# Machine-learning estimates

ML-r²SCAN run on Au2Bi7Se2 (space group Imm2, orthorhombic) finished: predicted Eg (with SOC) = 0.0 eV
ML-r²SCAN+U run on Ni2O7V2 (space group C2/m, monoclinic) finished: characteristic Debye temperature Θ = 503 K
ML-r²SCAN run on Al3As4Cu5P9 (010) (space group P-1, triclinic) finished: predicted E_gap at the surface = 0.3 eV
ML-r²SCAN shifted to the HSE06 gap run on CdIn2S4 (space group I-4, tetragonal) finished: n(E ⊥ c) at 589 nm = 2.5